Values estimated by a neural network for materials that may not exist.

| formula | symmetry | case | functional | remark | result |
|---|---|---|---|---|---|
| Cl in Ti at 600 K | - | - | ML-r²SCAN | - | GB segregation free energy -0.38 eV |
| a-Ag0.06Ge0.38Te0.56 | - | - | ML-r2SCAN+rVV10 | a learned potential made the glass | modulus of elasticity in tension 28.3 GPa |
| Cu4P3Se4 | P-1, triclinic | Se vacancy (Vac_{Se}) diffusion, ion charge: -2, path: the easiest | ML-r2SCAN+rVV10 on a learned potential's paths | - | migration energy 1.01 eV |
| P63/mmc Hf3Al3C5(0001) on Fm-3m PbSe(110) | - | - | ML-r2SCAN+rVV10 with HSE06 band edges | this method failed a lab check | φBn -0.35 eV |